These calculated values have been blurred a little, so none is exact.

The approximate HSE result for the binding energy (positive if they attract) (Ca_Hf(0) + Si_Hf(+1) → Ca_Hf–Si_Hf(+1)) of Ca incorporated on the Hf sublattice adjacent to Si incorporated on the Hf sublattice in monoclinic hafnium oxide (P2_1/c) (remark: the host may rearrange around Ca_Hf–Si_Hf(+1); a lower state of Ca_Hf–Si_Hf(+1) may be missing; the host may rearrange around Ca_Hf(0)) is 1.4 eV.
Next is As in place of Ge or Si at the interface of Si0.75Ge0.25 on Si(110) (1.19×10¹⁴ per cm²) (remark: the alloy is an ordered stand-in), where approximate HSE puts the partition energy (inside Si0.75Ge0.25 less inside Si) at about -0.1 eV.
Using approximate r²SCAN, we find that the lowest energy found relative to the nearest pair (charge -1, 3.92 Å apart) for F incorporated on the O sublattice adjacent to Mg incorporated on the Hf sublattice in monoclinic hafnium oxide is 0.52 eV.
With exchange and correlation described by approximate r2SCAN+rVV10 with HSE06 band edges, the conduction offset (film less substrate) for AlAs(111)A on top of BaS3(101) is -1.23 eV.
Density functional theory with approximate HSE puts the energy relative to the main interface site (as an interstitial, in the interface) for interstitial Cu at the In0.5Ga0.5P/GaAs(001) interface (1.56×10¹⁴ per cm²) at about 0.0 eV.
The approximate HSE segregation energy (from the interior of Si) for Tl in place of Ge or Si at the interface of Ge on Si(111) (1.95×10¹⁴ per cm²) is about -0.32 eV.
The transition level above valence band (0/-1) obtained with approximate r²SCAN for Hf on Zr's site next to interstitial F in monoclinic ZrO2 (P21/c) (remark: Hf_Zr–F_i can rearrange into a lower defect) is about 1.0 eV.
For a system consisting of La on Hf's site next to La on Hf's site in HfZrO4 (Pc, an ordered alloy) (remark: the host may rearrange around La_Hf–La_Hf(+2); the host may rearrange around La_Hf–La_Hf(0); La_Hf–La_Hf can rearrange into a lower defect), the approximate HSE transition level above valence band (+2/0) is about 0.56 eV.
The approximate HSE number for the segregation energy (from the interior of Si0.5Ge0.5) of the Si0.5Ge0.5/Si(110) heterojunction with Sb on an interfacial Ge or Si site (1.19×10¹⁴ per cm²) (remark: the alloy is an ordered stand-in) is about -0.04 eV.
Our approximate r²SCAN estimate of the segregation energy (from the interior of Si) for As in place of Ge or Si at the interface of Si0.75Ge0.25 on Si(001) (1.69×10¹⁴ per cm²) (remark: the alloy is an ordered stand-in) is about 0.01 eV.
Entry for Mg on In's site in bixbyite In2O3 (Ia-3): approximate HSE transition level below conduction band (0/-1) = 1.73 eV.
